Formula & Space group & Case & Theory & Remark & Result \\
\hline
cerium manganese chloride CeMnCl$_6$ & P2/c & - & ML-r²SCAN+U+rVV10 & - & shear modulus 11 GPa \\
Li2LaAu3 & Cmcm & - & ML-r²SCAN+rVV10 & - & shear modulus 20 GPa \\
CaCu$_3$Ag$_2$ intermetallic & P6/mmm & - & ML-DFT-r2SCAN & - & formation energy -0.1 eV per atom \\
a-HfO$_2$ with a largely disordered CaTi metal gate & - & - & ML-DFT-r2SCAN & a learned potential made the glass; this method failed a lab check & effective work function 3.3 eV \\
InMn$_2$SbO$_6$ & P1 & 300 K & ML-r²SCAN+U & - & isotopically pure lattice thermal conductivity 6 W/(m K) \\
HgMgSe (Hg content 25%)–InAsP (P content 37.5%) heterointerface on ZnTe(001) & - & - & ML-HSE06 + SOC & this method failed a lab check & hole barrier from the first layer into the second -1.0 eV \\
AlAsSb (Sb content 25%)–SiGe (Ge content 65.625%) heterointerface on InP(001) & - & - & ML-HSE06 + SOC & this method failed a lab check & electron barrier from the first layer into the second -0.4 eV \\
zirconium oxide Zr$_5$O$_3$ & P4/mmm & - & ML-DFT-r2SCAN & - & shear modulus 87 GPa \\